formula  symmetry  system  functional  result
monoclinic Sr3Cu3Ga  #12  -  ML-r2SCAN  bulk modulus 35.1 GPa
CdZnSe2  P-4m2  (100) surface  ML-r2SCAN  ionization potential 5.96 eV